# Neural-network predictions for known or invented materials (not simulated directly)

Task: estimate the ML-r2SCAN result for rhombohedral Ti2N3Sn2 in R3m.
Answer: intraband plasma frequency 4.88 eV

Q: What does ML-r2SCAN give for orthorhombic RaInRh3S7 in Pnma?
A: The average LTC at room temperature excluding isotope scattering, from r2SCAN Boltzmann transport calculations is 3.9 W m-1 K-1.

Q: What does ML-r2SCAN give for a-La48Co12H40 (density 2.272 g/cm³) (remark: a learned potential made the glass)?
A: The low-frequency dielectric constant is 17.2.

Task: estimate the ML-r2SCAN result for tetragonal La2CoFe3O4 in P-4m2.
Answer: bulk modulus K 139 GPa

Q: What does ML-r2SCAN+rVV10 give for SrZnF4(101) (I41/a)/Ge2ON2(010) (Cmc21), coincidence cell 2 (remark: this method failed a lab check)?
A: The W_sep is 1.70 J/m2.

Q: What does ML-r2SCAN+rVV10 give for SrMg5Sb4 in P-3m1?
A: The average LTC at room temperature excluding isotope scattering, from r2SCAN Boltzmann transport calculations is 1.57 W m-1 K-1.

Q: What does ML-HSE06 give for monoclinic Sr2Bi2O5 in P21/m?
A: The optical dielectric constant is 3.93.

Q: What does ML-r2SCAN+U give for monoclinic TiTaO4 in Pc?
A: The hole effective mass is 8.9 m_e.

Task: estimate the ML-r2SCAN result for rhombohedral Sc2PtZn16 in R3m.
Answer: predicted VBM–CBM gap 0.00 eV

Q: What does ML-r2SCAN+rVV10 give for amorphous 43WO3·30PbO·27TeO2 (remark: a learned potential made the glass)?
A: The ρ is 6.87 g/cm³.

Q: What does ML-r2SCAN+rVV10 give for LiZnN(110) (F-43m)/Na2Te(110) (Fm-3m) (remark: this method failed a lab check)?
A: The W_sep is 0.63 J/m2.

Task: estimate the ML-r2SCAN on a learned potential's paths result for vacancy-mediated Al self-diffusion in Ta4AlC3 MAX phase (path: the easiest).
Answer: activation energy for migration 0.63 eV

Q: What does ML-r2SCAN with HSE06 band edges give for Cr on V's site in AlVO4 in I-4 (remark: further charges may be stable)?
A: The trap level Et − Ev (1+/0) is 2.47 eV.

Task: estimate the ML-r2SCAN result for CaTm2S4 in Pnma.
Answer: ε(0) 15.3

Q: What does ML-r2SCAN+rVV10 give for the TaS2/ML Bi2Te3 contact?
A: The ideal work of separation (unrelaxed) is 0.29 J/m2.

Q: What does ML-HSE06 give for a Tl-on-Mg antisite in tetragonal AgMg2TlS4 in I-42m (remark: further charges may be stable)?
A: The trap level Et − Ev (1+/0) is 1.83 eV.